{"compound": "Ba4La2Nb3Re2O20", "space_group": "Pm", "method": "ML-r2SCAN+U", "predicted band gap [eV]": 0.33}
{"compound": "Zr2TiAgN", "space_group": "P4/mmm", "system": "neutral N vacancy, N-rich", "method": "ML-DFT-r2SCAN", "E_form [eV]": 4.72}
{"compound": "scandium zirconium silicide (Sc3ZrSi8)", "space_group": "P1, No. 1", "system": "(130) facet", "method": "ML-DFT-r2SCAN", "electron work function [eV]": 4.15}
{"compound": "Zn (0001) on a NaCl (110) (rock salt structure) substrate", "method": "ML-r2SCAN+rVV10", "remark": "this method failed a lab check", "work of separation (WoS) [J/m2]": 0.37}